# Neural-network predictions for possibly hypothetical materials (not calculations)

ML-r2SCAN+rVV10 run on AgCd2GaS4 (Cm) finished: electron effective mass along c = 0.161 m_0
ML-r2SCAN run on HoMn2Ge2 (I4/mmm, tetragonal) finished: K = 87 GPa
ML-r2SCAN run on LuV6FeCo4O16 (P2) finished: mean-field ordering temperature = 479 K
ML-r2SCAN run on MgSc5Se6 (C2/m, monoclinic) finished: reflection dip wavelength λ_dip = 464 nm
ML-r2SCAN with spin–orbit coupling run on Ba3SbH5I2F6 (C2, monoclinic) finished: spin splitting of the valence band = 6.34 meV
ML-r2SCAN+rVV10 run on BaCuInTe3 (P21/m, monoclinic) finished: elastic constant C44 = 21.7 GPa
ML-r2SCAN shifted to the HSE06 gap run on Ba3SrSb2O9 (Cc, monoclinic) finished: Δn at 589 nm = 0.0216
ML-r2SCAN shifted to the HSE06 gap run on HoPSe4 (I41/acd, tetragonal) finished: n(0) = 2.69
ML-r2SCAN run on Ca3AuGa (Pmmn, orthorhombic) finished: elastic constant C33 = 55 GPa
ML-r2SCAN+rVV10 run on RbTi3NbCrF4 (P-3m1, trigonal) finished: magnetic energy difference ΔE = E_other − EFM (lowest-energy other order) = -9 meV per magnetic atom
ML-r2SCAN run on YIr2Ga2 (Fddd) finished: root mean square (RMS) electron velocity on the Fermi surface = 4.64 ×10⁵ m/s
ML-HSE06 run on CsPtAtO6 (P312) finished: predicted Eg^dir (with SOC) = 2.06 eV